Surrogate-model predictions

Within ML-r2SCAN, interstitial Y in charge state +3 in cuprite Cu2O is found to have a kinetic barrier to long-range diffusion of 0.66 eV.
Within estimated HSE06, Fe_int, q = +1 in YF3 (Pnma) (orthorhombic) is found to have a migration enthalpy of 1.13 eV.
Within ML-predicted HSE06, vacancy-assisted Zn on Zr sites (with V_Zr) carrying total charge -6 in ZrO2 (monoclinic) is found to have a kinetic barrier to long-range diffusion of 2.09 eV.
Interstitial Ru with charge +3 in Y3Al5O12 (garnet) was studied in ML-HSE06, where its activation energy for migration equals 1.4 eV.
P in interstitial configuration [+3] in monoclinic HfO2 was studied in ML-r2SCAN, where its hopping barrier for long-range diffusion equals 2.48 eV.
Co_int [0] in GaN (P63mc) (wurtzite) was studied in estimated r2SCAN, where its migration enthalpy equals 0.74 eV.
Within ML-estimated HSE06, La(i)(+3) in SiGe (ordered zinc-blende) is found to have a rate-limiting migration barrier of 1.56 eV.
Migration of interstitial Te in SnO (P4/nmm) (tetragonal, charge +1) was studied in ML-r2SCAN, where its rate-limiting migration barrier equals 0.58 eV.
Within ML-r2SCAN, Fe_i in the +3 charge state in Si2N2O (orthorhombic) is found to have a migration barrier of 0.73 eV.
Within ML-estimated HSE06, the As_Te-V_Te pair [-1] in ZnTe (zinc-blende) is found to have a migration barrier of 2.03 eV.
Interstitial Ar diffusion in HfZrO4 (Pc) (ordered ferroelectric, charge 0) was studied in ML-predicted r2SCAN, where its long-range migration barrier equals 1.5 eV.
Within ML-predicted r2SCAN, Zn_Au + V_Au complex in Au (fcc) is found to have a migration enthalpy of 0.52 eV.